{"compound": "NaOH", "space_group": "P4/nmm", "method": "ML-r2SCAN+rVV10", "C33 [GPa]": 51}